(112)-oriented MoPtAgO6 surface [C2/c], from the bulk band edges by ML-r2SCAN => ionization potential 6.6 eV
CdPd2Y5 [I4/mcm] by ML-r2SCAN => plasma frequency 2.1 eV
amorphous Nb2O5-TiO2 (38.9 mol% Nb2O5, balance TiO2) by ML-r2SCAN with HSE06's shift (remark: a learned potential made the glass; this method failed a lab check) => predicted Tauc gap 4.1 eV
Sn5In18Zn14Sr21 [P-6] by ML-r2SCAN => shear modulus 25 GPa
Ti6TaRu7 [R-3] by ML-r2SCAN => plasma frequency 4.1 eV
Li2MgSnSe4 [Pc], Mg and Li on each other's sites, charge: 0 by ML-r2SCAN+rVV10 => energy to exchange two nearby atoms 0.4 eV
Nb5Mg10As6N9 [Cmc21] by ML-r2SCAN => shear modulus 49 GPa
single-layer WSSe (S side down)/RhTe2 by ML-r2SCAN+rVV10 => unrelaxed work of separation 0.3 J/m²
MnZnBa3O6 [P212121], for T = 300 K by ML-r2SCAN+U => isotopically pure lattice thermal conductivity 2.3 W/(m K)
(11-23)-oriented Ag5Cu3 surface [R32] by ML-r2SCAN => surface energy 1.1 J/m2
amorphous Ta2O5-HfO2 (41.8 mol% Ta2O5, balance HfO2) by ML-r2SCAN with HSE06's shift (remark: a learned potential made the glass; this method failed a lab check) => predicted Tauc gap 4.8 eV
Sr7Cu16CdO24 [P2/m] by ML-r2SCAN+U => formation energy -1.5 eV/atom
(211)-oriented PtSrTe surface [P213] by ML-r2SCAN => adsorption energy of H by r2SCAN -0.3 eV
Pt3Ru6NbY2 [Cmmm] by ML-r2SCAN => predicted band gap 0.0 eV
amorphous Hf30S55Te15 by ML-r2SCAN+rVV10 (remark: a learned potential made the glass) => Young's modulus 47 GPa
(10-12)-oriented Ag2BaTe2 surface [P-3m1] by ML-r2SCAN+rVV10 => ionization potential 4.6 eV
amorphous TeO2-Bi2O3 (29.9 mol% Bi2O3, balance TeO2) by ML-r2SCAN with HSE06's shift (remark: a learned potential made the glass; this method failed a lab check) => predicted Tauc gap 3.5 eV
Na2Se2O7 [Imma], neutral O vacancy defect, oxygen chemical potential at its upper limit by ML-r2SCAN+rVV10 => formation energy 0.7 eV
(001)-oriented Sr2CuAs2O8 surface [C2/m] by ML-RPBE => adsorption energy of O by RPBE 3.7 eV
amorphous Hf0.54Si0.37Zr0.09O2 by ML-r2SCAN with HSE06's shift (remark: a learned potential made the glass; this method failed a lab check) => predicted Tauc gap 5.7 eV
Ir(001) on top of B-terminated HfB2(0001) (aluminium diboride type) by ML-r2SCAN+rVV10 (remark: this method failed a lab check) => work of separation 5.7 J/m²
Ta3IrGa2O12 [P-3m1] by ML-r2SCAN (remark: without LO-TO splitting) => highest zone-center phonon 862 cm-1
BiSnCs [C2221] by ML-r2SCAN+rVV10 => shear modulus 7 GPa
BeMnNiS3 [P21/m] by ML-r2SCAN+rVV10 => shear modulus 25 GPa